CsKLi2In4Cl16 (Pmmm)
functional: ML-r²SCAN+rVV10 shifted to the HSE06 gap
long-wavelength birefringence: 0.0129